Predictions of a model fitted to DFT (not calculations):

Task: estimate the ML-r2SCAN result for MnFe3Al4 [Im-3m].
Answer: plasma energy ħω_p 3.89 eV

Q: What does ML-r2SCAN give for Ag3ZnAl3 [R3m]?
A: The plasma energy ħω_p is 6.67 eV.

Q: What does ML-r2SCAN give for Ag4PdPb [F-43m]?
A: The plasma energy ħω_p is 5.29 eV.

Q: What does ML-r2SCAN give for Sb6CS5 [C2/m]?
A: The plasma energy ħω_p is 1.82 eV.

Q: What does ML-r2SCAN give for La2CuIn [P21/m]?
A: The plasma energy ħω_p is 2.04 eV.

Task: estimate the ML-r2SCAN result for Mn4Ni7Ge6 [Fmmm].
Answer: plasma energy ħω_p 2.34 eV

Q: What does ML-r2SCAN give for Cu12GaGe3 [P4/mmm]?
A: The plasma energy ħω_p is 7.52 eV.

Task: estimate the ML-r2SCAN result for Nb6Ni18Pt2Au [C2/m].
Answer: plasma energy ħω_p 2.28 eV

Q: What does ML-r2SCAN give for Au2ZrPd [P4/mmm]?
A: The plasma energy ħω_p is 5.02 eV.

Q: What does ML-r2SCAN give for Ba2Pt4In3Tl [P-4m2]?
A: The plasma energy ħω_p is 4.07 eV.

Q: What does ML-r2SCAN give for Y3MgIn2 [P4/mmm]?
A: The plasma energy ħω_p is 2.91 eV.

Task: estimate the ML-r2SCAN result for VMnRuGe [F-43m].
Answer: plasma energy ħω_p 1.46 eV

Task: estimate the ML-r2SCAN result for Ce4PdAg2Al [R-3m].
Answer: plasma energy ħω_p 2.49 eV

Q: What does ML-r2SCAN give for Al3Zn3Ag3Rh2Au2 [P-62m]?
A: The plasma energy ħω_p is 5.44 eV.

Task: estimate the ML-r2SCAN result for Y8IrRu2 [C2/m].
Answer: plasma energy ħω_p 2.14 eV

Q: What does ML-r2SCAN give for WIr2B6 [Amm2]?
A: The plasma energy ħω_p is 4.37 eV.

Q: What does ML-r2SCAN give for Mn2Co4GeP [P4/mmm]?
A: The plasma energy ħω_p is 4.13 eV.

Q: What does ML-r2SCAN give for Gd3Si11 [Immm]?
A: The plasma energy ħω_p is 3.83 eV.

Q: What does ML-r2SCAN give for ZrTi6Nb [Amm2]?
A: The plasma energy ħω_p is 2.49 eV.

Task: estimate the ML-r2SCAN result for Sr2Zn3Cu3SnAu [I4/mmm].
Answer: plasma energy ħω_p 4.93 eV

Q: What does ML-r2SCAN give for Y2Ru3Si3 [Pmmn]?
A: The plasma energy ħω_p is 2.42 eV.

Q: What does ML-r2SCAN give for Hf16TaAl6W3N2 [P-6]?
A: The plasma energy ħω_p is 1.94 eV.

Q: What does ML-r2SCAN+rVV10 give for BiWSe2 [P-6m2]?
A: The plasma energy ħω_p is 5.09 eV.

Task: estimate the ML-r2SCAN result for Mg8Ga2Al [Immm].
Answer: plasma energy ħω_p 5.35 eV

Task: estimate the ML-r2SCAN result for ScAgGa6 [Cmmm].
Answer: plasma energy ħω_p 5.98 eV

Q: What does ML-r2SCAN give for Co3Ru [I4/mmm]?
A: The plasma energy ħω_p is 5.52 eV.

Task: estimate the ML-r2SCAN result for MgPdAu2 [I-4m2].
Answer: plasma energy ħω_p 6.78 eV

Task: estimate the ML-r2SCAN result for La12VSnIr6 [P-6m2].
Answer: plasma energy ħω_p 1.76 eV

Task: estimate the ML-r2SCAN, from the Fermi surface result for HoPdMn [Pnma].
Answer: mean plasma frequency 2.42 eV

Task: estimate the ML-r2SCAN result for Ca3ScHf2Bi6 [C2/m].
Answer: plasma energy ħω_p 2.63 eV

Q: What does ML-r2SCAN give for Se3CaAu2 [Cmmm]?
A: The plasma energy ħω_p is 3.21 eV.

Task: estimate the ML-r2SCAN result for Mn2Pd8Te [P4/mmm].
Answer: plasma energy ħω_p 3.80 eV